Rough figures, taken from calculations and perturbed at random

approximate HSE06 predicts that F occupying one N site and Mn substituting for Ga on neighbouring sites in wurtzite GaN (space group P63mc) has a +2/+1 ionization level above the VBM of 0.76 eV. approximate HSE06 predicts that an empty Ge lattice site directly beside the Ge monovacancy in germanium has a transition level above valence band (-3/-4) of 0.3 eV. approximate HSE06 gives titanium at a hafnium site next to a vacant hafnium site in hafnon, HfSiO4 (remark: the host may rearrange around Ti_Hf–v_Hf(+2); the host may rearrange around Ti_Hf–v_Hf(+1)) an energy of the +2/+1 transition above the valence band top of 1.1 eV. approximate HSE06 predicts that a nearest-neighbor pair of Sb on the Sn site and substitutional Ga on the Sn sublattice in rutile SnO2 has a +2/+1 ionization level above the VBM of 0.04 eV. approximate HSE06 predicts that the N_O-V_O pair in α-Al2O3 has a +3/+2 level, VBM-referenced of 1.29 eV. approximate HSE06 predicts that substitutional Be on the B sublattice paired with a C atom occupying a B site in cubic BN has a (0/-2) level measured from the valence band maximum of 5.7 eV. approximate HSE06 gives the C_Si-Hf_Si complex in β-Si3N4 a transition level above valence band (-1/-2) of 4.34 eV. approximate HSE06 predicts that a single N atom replacing O directly beside N substituting for O in α-quartz SiO2 (space group P3221) (remark: the host may rearrange around N_O–N_O(+2)) has a position of the +2/+1 level above the VBM of 0.74 eV. approximate HSE06 gives a C atom occupying an O site in HfZrO4 (space group Pc) (an ordered alloy) (remark: the host may rearrange around C_O(+6); C_O(+6) may not be converged; the host may rearrange around C_O(+4)) a transition level above valence band (+6/+4) of 2.48 eV. approximate HSE06 predicts that the nearest-neighbour pair of S at a site normally held by O and Y on the Hf sublattice in monoclinic HfO2 (remark: a level of S_O–Y_Hf may be missing) has a location of ε(+3/+1) above the valence band edge of 1.51 eV. approximate HSE06 gives F on the O sublattice as a nearest neighbour of a single N atom replacing O in hexagonal La2O3 (remark: the host may rearrange around F_O–N_O(+6); F_O–N_O(+6) may not be converged; the host may rearrange around F_O–N_O(+5); F_O–N_O(+5) may not be converged) a transition level above valence band (+6/+5) of 1.03 eV. approximate HSE06 gives interstitial F adjacent to the Si monovacancy in diamond cubic Si (space group Fd-3m) a E(0/-1) − E_VBM of 0.79 eV.